Estimated by a model fitted to DFT

## monoclinic HfO2, Mo_Hf-W_Hf complex
estimated HSE06 results
remark: shallow levels aren't counted
charge transition level (+4/+3) below the conduction band minimum: 3.48 eV

## monoclinic ZrO2 in P21/c, complex of In at a Zr site and a Cu_i interstitial
estimated HSE06 results
binding energy evaluated at the host's own trapped hole's level: 0.23 eV